(001) O₂Si surface (#62) | ML-DFT (r2SCAN) | VBM depth below vacuum: 8.03 eV
Mg4HgSe5 (I-4) | ML-DFT (r2SCAN) | optical dielectric constant calculated with r2SCAN: 5.03
Sc₂BeTe₄ (#62), interstitial H (Hᵢ) | an ML model of the study of a defect (r2SCAN+rVV10, against HSE06's band edges) (remark: further charges may be stable) | mid-gap defect formation energy in the most favourable chemical-potential limit: 1.68 eV
In₂BeGeAs₄ (#29) | ML-DFT (r2SCAN) | rigidity modulus: 39.1 GPa
YO₂ (#5) | ML-DFT (r2SCAN) | K_0: 148 GPa
C8H5ClN2O (P21/c), (001) surface, from the bulk band edges | ML-r2SCAN+rVV10 | VBM depth below vacuum: 5.88 eV
Ba2TiSi2O8 (P4bm), Cl on O's site | ML-DD-RSH-CAM (remark: further charges may be stable) | acceptor ionization energy (−/0): 6.76 eV
TiHfCa₂Ge₂O₁₀ (#2), Li incorporated on the Ca sublattice (Li(Ca)) | ML-DD-RSH-CAM (remark: further charges may be stable) | acceptor ionization energy (−/0): 2.32 eV
Sc3Si5 on CdZnTe2(001) | ML-DFT (r2SCAN) | interface energy E_int: 0.16 J m-2
cobalt(0001)/lithium tantalate (11−20) stack | ML-r2SCAN+rVV10 with HSE06 band edges | n-type Schottky barrier height: 1.47 eV
Y₂BiO₂(103) deposited on NdGa₂(0001), lattice match 2 | ML-r2SCAN+rVV10 (remark: this method failed a lab check) | interface separation energy: 1.78 J m-2
dinickel germanide (101)/indium antimonide (110) interface | ML-r2SCAN+rVV10 with HSE06 band edges (remark: this method failed a lab check) | n-type Schottky barrier height: -0.25 eV
Sr (#166), isolated Ga impurity | ML-r2SCAN+rVV10 | solution energy referenced to the solute's elemental chemical potential: -0.14 eV
a-S₀.₆₈Ge₀.₂Sb₀.₁₂ | an ML model of a learned potential | ρ: 2.88 g/cc
Nb2Te (P4/nmm) | ML-DFT (r2SCAN) | ΔE_f: -0.31 eV atom⁻¹
(20-1) Cu₂V₅SrK₄O₁₇ surface (#14) | ML-r2SCAN+U | surface energy per unit area: 0.47 J m-2
(0001) Hf₄GaO₃ surface (#194) | ML-DFT (r2SCAN) | surface energy per unit area: 1.33 J m-2
a-Si₀.₃₇Sr₀.₃₅Ge₀.₂₈O₁.₆₅ | ML-r2SCAN+rVV10 (remark: a learned potential made the glass) | elastic modulus: 61 GPa
YP₃O₉ (#14) | ML-DFT (r2SCAN) | CBM effective mass: 0.58 m_e
Ba3Mg6Bi3Te6As (P-1) | ML-r2SCAN+rVV10 | rigidity modulus: 17.6 GPa
BeAu on AlSb(001) | ML-DFT (r2SCAN) | interface energy E_int: 0.64 J m-2
Ca(IO₃)₂·H₂O (#14) | ML-DFT (r2SCAN) | rigidity modulus: 19.6 GPa
a-Si₀.₇₈Ga₀.₁₅Ge₀.₀₇Ox | ML-r2SCAN+rVV10 (remark: a learned potential made the glass) | formation energy per atom: -2.72 eV atom⁻¹
largely disordered NiPb on amorphous HfSiO4 | ML-DFT (r2SCAN) (remark: a learned potential made the glass; this method failed a lab check) | metal gate effective work function: 4.29 eV